Formula; Space group; System; Theory; Remark; Result
ML WSSe (Se side down) on an Al(111) electrode; -; -; ML-r2SCAN+rVV10 with HSE06 band edges; this method failed a lab check; electron barrier 0.9 eV
orthorhombic RaOHCl (210); Pnma, no. 62; -; ML-r2SCAN meta-GGA; -; ionization energy 6.0 eV
Na0.5Ag0.5NbO3/AgTaO3 interface (substrate: PbZr0.5Ge0.5O3(001)); -; -; an ML model of a dielectric-dependent hybrid + SOC; this method failed a lab check; hole barrier from the first layer into the second 0.1 eV
monoclinic AgMgInSe3 (silver magnesium indium selenide); Cm, no. 8; neutral Ag vacancy (VAg), Ag-rich; ML-r2SCAN+rVV10; -; formation energy 0.6 eV